Output of a DFT surrogate for real and hypothetical materials:

With ML-HSE06 with spin–orbit coupling, we obtain for the Mg$_{0.9375}$Cd$_{0.0625}$Se–In$_{0.5625}$Al$_{0.4375}$As$_{0.9375}$P$_{0.0625}$ heterointerface, pseudomorphic on InP(001) (remark: this method failed a lab check) a CBM of In$_{0.5625}$Al$_{0.4375}$As$_{0.9375}$P$_{0.0625}$ relative to Cd$_{0.0625}$Mg$_{0.9375}$Se of -0.44 eV.
With ML-DFT (r2SCAN), we obtain for Na$_{3}$PaS$_{4}$ (P2/c, no. 13) a hole effective mass m$_{p}$* of 2.52 mₑ.
With ML-DFT (r2SCAN), we obtain for a (114)-oriented surface of Ti$_{4}$Cu$_{2}$Au$_{2}$N (I4/mmm, no. 139) a workfunction of 4.14 eV.
Calculations on a (010)-oriented surface of Cd$_{2}$ZnSe$_{2}$S (Cm, no. 8) with ML-DFT (r2SCAN) yield a surface energy γ of 0.39 J m-2.